ML-DFT-r2SCAN predicts that TiRuSi (P-62m) has a plasma frequency along the direction where it is lowest of 1.7 eV.

ML-DFT-r2SCAN gives YMn6In6 (F222) a plasma frequency along the direction where it is lowest of 1.9 eV.

ML-DFT-r2SCAN gives CaPd5P2 (Ibam) a plasma frequency along the direction where it is lowest of 2.8 eV.

ML-DFT-r2SCAN gives La2PdPt3 (Fmmm) a plasma frequency along the direction where it is lowest of 2.2 eV.

ML-DFT-r2SCAN gives Ca5Al2Au2 (I422) a plasma frequency along the direction where it is lowest of 2.2 eV.

ML-DFT-r2SCAN predicts that Sr3RhPd (P-1) has a plasma frequency along the direction where it is lowest of 2.0 eV.

ML-DFT-r2SCAN gives CuMg3Cr8S16 (R3m) a plasma frequency along the direction where it is lowest of 0.8 eV.

ML-DFT-r2SCAN gives TaZrB4 (Immm) a plasma frequency along the direction where it is lowest of 6.9 eV.

ML-DFT-r2SCAN gives Pd3Au6Li2 (P-1) a plasma frequency along the direction where it is lowest of 5.0 eV.

ML-DFT-r2SCAN predicts that Mg8NbGa2 (C2/m) has a plasma frequency along the direction where it is lowest of 2.9 eV.

ML-DFT-r2SCAN gives LaFeAl3 (Pnma) a plasma frequency along the direction where it is lowest of 1.5 eV.

ML-DFT-r2SCAN gives La2CoRu (P2_1/m) a plasma frequency along the direction where it is lowest of 1.7 eV.

ML-DFT-r2SCAN predicts that YAl4ZnAg3Pd3 (R3) has a plasma frequency along the direction where it is lowest of 4.5 eV.

ML-DFT-r2SCAN gives La2ZrRh4Ge3 (P-4m2) a plasma frequency along the direction where it is lowest of 2.0 eV.

ML-DFT-r2SCAN predicts that MgSc3Nb4SbN5 (Cmmm) has a plasma frequency along the direction where it is lowest of 1.6 eV.

ML-DFT-r2SCAN predicts that Zn9Ni11 (I4_1/amd) has a plasma frequency along the direction where it is lowest of 3.5 eV.